{"compound": "KNbO3/La0.5Bi0.5Al0.25In0.75O3 on SrTiO3(001)", "method": "an ML model of a dielectric-dependent hybrid + spin-orbit coupling", "remark": "this method failed a lab check", "CBO (La₀.₅Bi₀.₅Al₀.₂₅In₀.₇₅O₃ relative to KNbO₃) [eV]": 1.81}
{"compound": "amorphous Si–Ta–O (16 at.% Si, 14.8 at.% Ta and 69.1 at.% O)", "method": "ML-DFT (r2SCAN)", "remark": "a learned potential made the glass", "per-atom formation energy [eV/atom]": -2.92}